Surrogate-model predictions

Fm-3m Cu(111) on Fm-3m Ar(111) | estimated r2SCAN+rVV10 (remark: this method failed a lab check: work of separation) | work of separation: 0.22 J m⁻²
TiSi₂(021) (Cmcm)/cubic ScB₁₂(110) interface | estimated r2SCAN+rVV10 | work of separation: 2.92 J m⁻²
P42/mnm MoO2(100) on R-3m PdCoO2(0001) | estimated r2SCAN+rVV10 | work of separation: 2.38 J m⁻²
Pm-3m BaSnO3(100) on Fm-3m PbTe(100) | estimated r2SCAN+rVV10 | work of separation: 0.76 J m⁻²
Fm-3m LaSe(100) on R-3 Ba2BiSbO6(01-12) | estimated r2SCAN+rVV10 (remark: this method failed a lab check: work of separation) | work of separation: 1.09 J m⁻²
P6/mmm ZrB2(10-11) on Pm-3m TiIr3(110) | estimated r2SCAN+rVV10 | work of separation: 4.78 J m⁻²
P-3m1 AgScSe2(0001) on Pbam Pb3O4(110) | estimated r2SCAN+rVV10 | work of separation: 0.8 J m⁻²
cubic LaSb(100)/cubic DyNiSb(110) interface | estimated r2SCAN+rVV10 (remark: this method failed a lab check: work of separation) | work of separation: 1.3 J m⁻²
P6/mmm LaGa2(10-12) on Pm-3m NdZn(110) | estimated r2SCAN+rVV10 | work of separation: 1.97 J m⁻²
tetragonal Sr₂Nb₅O₉(001)/orthorhombic Na₂PtO₂(001) interface | estimated r2SCAN+rVV10 (remark: this method failed a lab check: work of separation) | work of separation: 1.04 J m⁻²
monoclinic Ni₃Sn₄(201̄)/hexagonal YbSi₂(112̄0) interface | estimated r2SCAN+rVV10 | work of separation: 1.92 J m⁻²
cubic Pt(110)/cubic Li₂S(111) interface | estimated r2SCAN+rVV10 (remark: this method failed a lab check: work of separation) | work of separation: 1.48 J m⁻²
Pm-3m ScPd3(110) on R-3c LaAlO3(10-14) | estimated r2SCAN+rVV10 (remark: this method failed a lab check: work of separation) | work of separation: 1.92 J m⁻²
I4/m Zr5Te4(110) on Pm-3m HoTl(100) | estimated r2SCAN+rVV10 | work of separation: 1.77 J m⁻²
P-3m1 Ta2C(01-11) on P63/mmc Zr(10-11) | estimated r2SCAN+rVV10 | work of separation: 4.48 J m⁻²
Pbca ZnAs(001) on I41/a BaMoO4(101) | estimated r2SCAN+rVV10 | work of separation: 0.47 J m⁻²